These calculated values have been blurred a little, so none is exact

wurtzite GaN, S on N's site next to a vacancy of N; approximate HSE06; pair binding energy for a Fermi level at the conduction band's bottom: 1.06 eV
monoclinic HfO2 (space group P21/c), nearest-neighbor pair of tin at a hafnium site and a sulfur atom occupying an oxygen site; approximate HSE06 (remark: a level of S_O–Sn_Hf may be missing); pair binding energy at total charge +2: 0.28 eV
α-quartz SiO2, C on the Si sublattice immediately neighbouring an interstitial O atom; approximate HSE06; association energy for C_Si(0) + O_i(+1) → C_Si–O_i(+1): 1.43 eV
tetragonal ZrO2, interstitial B atoms with charge +3; approximate HSE06 (remark: With this defect the whole of the smaller supercell can distort from the tetragonal structure, and fall in r2SCAN by 0.2 eV); activation energy for migration (within the (0 0 1) plane): 1.18 eV